Machine-learned estimates follow: all values approximate what the named method would give, and none is a calculation or measurement. Some random noise has been added.

Our ML-r2SCAN estimate of the relaxed separation work for Au(111) bonded to SrF2(111) (fluorite structure) with Cl at an areal density of 8.9 nm^-2 in between (remark: not checked against measurements) is about 0.1 J/m2.
ML-HSE06 binding energy for the Sb_O substitutional defect in the first coordination shell of the H_O substitutional defect in GeO2 (P3121) (remark: all defects neutral): 0.8 eV.
The ML-r2SCAN value of the bulk-to-interface segregation energy for interstitial Cr at the buried interface of TaMoN-covered Si(001) (remark: an idealized interface) is -2.8 eV.
For interstitial Pt trapped by a vacancy decorated with two Al on adjacent substitutional sites in Si, the neutral-interstitial binding energy expected from ML-HSE06 is 3.86 eV.
The entry for Nb at an interstitial site located at the Si(111)/ScNi2Ga boundary (remark: an idealized interface) records the ML-r2SCAN best-site segregation energy as about -2.1 eV.
Evaluating the pair binding energy for one F atom in place of a host As atom and one P atom in place of a host As atom in adjacent positions in the zinc-blende GaAs lattice (remark: all defects neutral) with ML-HSE06 gives about 0.53 eV.
Entry for an interstitial Mo atom at the SiGe(110) face beneath a layer of Ti5Ge3 (Mn5Si3 type) (remark: an idealized interface): ML-r2SCAN best-site segregation energy (interface minus semiconductor interior) = -1.68 eV.
Going by ML-r2SCAN, the segregation energy for interstitial Zn at the Si(001) face beneath a layer of Nb3Ge (A15) (remark: an idealized interface) should be about -2.6 eV.
The ML-r2SCAN prediction for the interface segregation energy (referenced to the dopant inside the semiconductor, negative if the best interface site attracts it) of the O interstitial placed at the Sc5Si3 (Mn5Si3 type)-on-Si(111) interface (remark: an idealized interface) is -0.6 eV.
In this work, the pair binding strength (energy by which the neutral pair lies below its separate neutral constituents) for the nearest-neighbour configuration of the Ni_Al substitutional defect and an interstitial Al atom in Al2O3 (R-3c) at the ML-HSE06 level is 4.5 eV.
Based on ML-r2SCAN, the segregation energy (energy change on moving the dopant from inside the semiconductor to its most stable interface site) for one Na atom in an interstitial position where Os meets Si(111) (remark: an idealized interface) is estimated at about -0.6 eV.
Next is the W(110)/N-ended TaN(10-12) (tungsten carbide structure) interface with an amount of H equivalent to 0.17 ML (remark: this method has passed no lab check, and failed one on pairs that react), where ML-r2SCAN+rVV10 puts the relaxed film-substrate work of separation at 3.6 J/m².
The ML-r2SCAN value of the interface segregation energy for the Ag interstitial sitting between the ScPt3 film and the Si(111) surface (remark: an idealized interface) is about -1.70 eV.
For a single Sb atom replacing Si at the interface between TiPt3 and Si(111) (remark: an idealized interface), the dopant segregation energy (best interface site relative to the semiconductor interior, negative if the interface is preferred) at the ML-r2SCAN level of theory is -1.4 eV.
For reference, the ML-r2SCAN relaxed work of separation (cost per unit area of detaching the film, with the impurity on the more favourable face) for W(110) in contact with B-ended CuAl2-type Mo2B(001) across an interface containing P at a dose of 8.2e14 cm^-2 (remark: not checked against measurements) is 1.6 J/m².
